Rough figures, taken from calculations and perturbed at random.

With approximate HSE, the binding energy (positive if they attract) (F_O(+1) + Ti_Hf(-1) → F_O–Ti_Hf(0)) for the complex formed by a F atom occupying an O lattice site and a Ti atom occupying a Hf lattice site in ferroelectric orthorhombic hafnium oxide is about 0.53 eV.
Next is the complex formed by a Si-on-N antisite defect and H in an interstitial position in beta-silicon nitride, where approximate HSE puts the binding energy (positive if they attract) (Si_N(+1) + H_i(+1) → Si_N–H_i(+2)) at about -0.35 eV.
Applied to the complex formed by a N atom occupying an As lattice site and Li in an interstitial position in ZB gallium arsenide, approximate HSE gives the binding energy (positive if they attract) (N_As(0) + Li_i(+1) → N_As–Li_i(+1)) as -0.45 eV.
What does approximate HSE give for the binding energy (positive if they attract) (Fermi level at the conduction band's bottom) of F on O's site next to a vacancy of O in rutile SnO2 (P42/mnm)? about 0.19 eV.
